About these data: all values are estimated by a machine-learned model of the named method and are neither calculated nor measured. Some random noise has been added.

For the nearest-neighbour pair of one Mo atom in place of a host Zr atom and the As_Zr substitutional defect in ZrO2 (P21/c), the surrogate HSE06 association energy (energy released on pairing, with all species neutral) is about 4.3 eV.
With exchange and correlation described by surrogate r2SCAN, the interfacial work of separation for Al3Sc(111) on C49-type TiSi2(111) with 4.9 H atoms per square nanometre trapped beneath the film (remark: not checked against measurements) is 1.4 J/m².
The neutral-pair binding energy (positive when the pair is more stable than its separate neutral parts) that surrogate HSE06 assigns to the nearest-neighbour configuration of the Cd_Hf substitutional defect and the Si_O substitutional defect in Hf0.5Zr0.5O2 in hafnia's polar orthorhombic form, with Hf and Zr in alternate (001) planes is about 3.42 eV.
In surrogate r2SCAN, the interfacial segregation energy associated with interstitial Hf at the boundary between Ge(001) and a film of amorphous Al2Si2O7 (remark: an idealized interface; a learned potential made the glass) is -5.32 eV.
The surrogate HSE06 data give the pair dissociation energy (energy needed to split the neutral pair into isolated neutral defects) for substitutional Se as a nearest neighbour of one Ti atom in an interstitial position in germanium as 1.33 eV.
Using surrogate r2SCAN, we find that the relaxed adhesion energy (work per area to split the interface, minimized over which surface keeps the impurity) for an overlayer of TiN(001) on B-type pentoxide-type Nb2O5(111) with an amount of S equivalent to 0.23 ML at the buried interface (remark: not checked against measurements) is 0.2 J/m².
